Formula, Method, Remark, Separation work [J/m^2]
bilayer BiNbTe4, ML-r2SCAN+rVV10, this method failed a lab check, 0.335
two-layer PtAsS4, ML-r2SCAN+rVV10, this method failed a lab check, 0.307
two-layer LuSbS4, ML-r2SCAN+rVV10, this method failed a lab check, 0.255
two-layer Bi2Te2S, ML-r2SCAN+rVV10, this method failed a lab check, 0.289
two-layer Ag3TeO3(OH), ML-r2SCAN+rVV10, this method failed a lab check, 0.450
two-layer CrPS4, ML-r2SCAN+rVV10, this method failed a lab check, 0.254
two-layer Nb3TiSe8, ML-r2SCAN+rVV10, this method failed a lab check, 0.359
two-layer CrPSe4, ML-r2SCAN+rVV10, this method failed a lab check, 0.266
bilayer CrCu2Se4, ML-r2SCAN+rVV10, this method failed a lab check, 0.354
two-layer Nb3TeI7, ML-r2SCAN+rVV10, this method failed a lab check, 0.259
two-layer HfNbS4, ML-r2SCAN+rVV10, this method failed a lab check, 0.325
two-layer Ca2TlS3, ML-r2SCAN+rVV10, this method failed a lab check, 0.346
two-layer Zr5P2Te4, ML-r2SCAN+rVV10, this method failed a lab check, 0.381
two-layer Hf5As2I4, ML-r2SCAN+rVV10, this method failed a lab check, 0.320
two-layer SbSe2Cl2 (bulk space group 12), ML-r2SCAN+rVV10, this method failed a lab check, 0.230
two-layer LuSBr, ML-r2SCAN+rVV10, this method failed a lab check, 0.220